lithium lanthanum tin sulfide LiLa$_{3}$SnS$_{7}$ (space group P6$_{3}$) / ML-r2SCAN / effective mass of electrons 1.54 mₑ
radium zinc fluoride RaZnF$_{4}$ (space group Cmc2$_{1}$), (100) facet, from the bulk band edges / ML-HSE06 / valence band maximum below the vacuum level 7.57 eV
manganese niobium oxide MnNb$_{4}$O$_{12}$ (space group P1) / ML-r2SCAN+U / bulk modulus B$_{0}$ 96 GPa
strontium lanthanum telluride SrLa$_{2}$Te$_{4}$ (space group Cmcm), Li$_\text{Sr}$ center / ML-HSE06 (remark: further charges may be stable) / transition level ε(-/0) measured from the VBM 0.14 eV
As2Te3 (space group R3c), interstitial As / ML-HSE06 (remark: further charges may be stable) / transition level ε(0/+) measured from the VBM 0.84 eV
(301)-oriented ordered Hf$_{2}$Ge$_{0.5}$Si$_{0.5}$ surface (space group I422) / ML-r2SCAN / specific surface energy 2.36 J/m2
film of a-Al$_{0.5}$Nd$_{0.5}$O$_{1.09}$N$_{0.27}$ on 4H-SiC / ML-r2SCAN with hybrid band edges (remark: a learned potential made the glass; this method failed a lab check; 4f levels left out) / ΔE$_{c}$ (insulator minus the semiconductor) 0.43 eV
ordered BeTe$_{0.6}$Se$_{0.4}$ (space group R$\bar{3}$) / ML-DD-r2SCANH with spin-orbit coupling / estimated electronic band gap 2.94 eV
amorphous indium tantalum oxide (Ta/(In+Ta) = 0.12) / ML-r2SCAN+rVV10 (remark: a learned potential made the glass) / tensile modulus 106 GPa
cesium praseodymium oxide CsPrO$_{2}$ (space group R$\bar{3}$m) / ML-r2SCAN / isotopically pure average lattice thermal conductivity at 300 K (r2SCAN, BTE) 4.4 W/m·K
europium iridium silicide EuIr$_{2}$Si$_{2}$ (space group I4/mmm) / ML-r2SCAN / modulus of rigidity 103 GPa
Os(0001)/orthorhombic perovskite-type YAlO$_{3}$(100) / ML-r2SCAN+rVV10 (remark: this method failed a lab check) / reversible work per unit area to separate the interface into two free surfaces 1.54 J/m2